Zn(0001) on N-ended Ta2N(11−21) (ε-Fe2N structure) was studied in ML-r²SCAN+rVV10 (remark: this method failed a lab check), where its ideal work of separation equals 1.30 J/m2.

The (100) surface of Er4ZnIn3 in P4/mmm was studied in ML-BEEF-vdW, on RPBE's structures, where its BEEF-vdW-computed energy of adsorption for CO equals -2.01 eV.

Within ML-r²SCAN+rVV10, F-43m SiC(110) on P2/c GdTaO4(001), fit 3 (remark: this method failed a lab check) is found to have an ideal work of separation of 2.31 J/m2.

N migration by the vacancy mechanism in Y2Mn2N3 in C2/m (path: the easiest) was studied in ML-r²SCAN on a learned potential's paths, where its E_mig equals 1.92 eV.

amorphous HfSiO₄ with a crystalline WN metal gate, with 2 O/nm² at the interface was studied in ML-r²SCAN (remark: a learned potential made the glass; this method failed a lab check), where its EWF equals 4.60 eV.

PtRhLa in Imma, #74 was studied in ML-r²SCAN, where its free-carrier plasma frequency equals 3.72 eV.

Within ML-RPBE, a (101̄)-oriented CoScP surface in P2₁/m, #11 is found to have a RPBE E_ad(CH₃) of 0.34 eV.

Within ML-r²SCAN, Ca5P3F in I4/mcm (remark: without LO-TO splitting) is found to have an ω_max(Γ) of 386 1/cm.

amorphous GaPSe (atomic ratio Ga:P:Se = 13:47:40) was studied in ML-r²SCAN (remark: a learned potential made the glass), where its dielectric constant κ (static) equals 11.6.

Cu alloyed with Ca (T = 500 K) was studied in ML-r²SCAN, where its Gibbs energy of GB segregation equals -1.39 eV.

Imm2 Cu2GeTe3(010) on Pm-3m LaAlO3(110) was studied in ML-r²SCAN+rVV10 with HSE06 band edges (remark: this method failed a lab check), where its electron Schottky barrier equals 1.60 eV.

Within ML-r²SCANh, TaTi₁₅O₃₂ in P4̄m2, #115 is found to have an estimated E_g of 0.00 eV.